Estimates, from a fitted model

Columns: ML-estimated room-temperature thermal conductivity [W/(m K)]; ML-estimated enthalpy of formation from the elements [eV/atom]; ML-estimated volume per atom [Å³ per atom]; ML-estimated bulk modulus B [GPa]; ML-estimated highest phonon frequency [cm⁻¹]
ErNaTe2 1.74 -1.47 31.0 32.2 158
AgCo1.28Sn0.72S4 1.33 -0.46 18.83 77 374
Ca4TbPr3O10 1.30 -3.52 15.05 117 624
Ce3N4 4.56 -1.65 15.66 132 641
Zr0.67Ti0.33CoSb 12.3 -0.74 18.04 133 269
NbNd4CrO10 1.15 -3.41 13.44 142 773
In2Cd3Se6 (P3m1) 1.85 -0.66 28.2 41.5 231
AlLiS2 10.4 -1.50 19.69 50 466
CuCr0.7Sn1.3S4 1.16 -0.61 19.44 70 379
Tl3KSe2 0.55 -0.60 31.4 17.5 144
Pd2Ta4YPSe16 2.08 -0.78 23.5 38.6 403
Ni0.4Cd0.6CO3 3.76 -1.52 10.40 116 1443
W8O23 9.7 -2.18 13.60 119 1020
CoS5Ti2 (Cmcm) 2.10 -1.24 17.21 67 392
Cd5Te3Se2 (F-43m) 2.92 -0.58 30.9 46.7 176
NiZrSi 8.9 -0.94 14.94 170 388